Task: estimate the ML-DFT (PBEsol) result for the (1 1 1) surface of PtMg$_6$ (Cmcm, orthorhombic).
Answer: electron work function 3.68 eV

Q: What does ML-r2SCAN+rVV10 give for a film of rhombohedral bismuth ferrite (11$\bar{2}$0) on cubic calcium oxide (100) (remark: this method failed a lab check)?
A: The ideal work of separation (W$_{sep}$) is 1.06 J m⁻².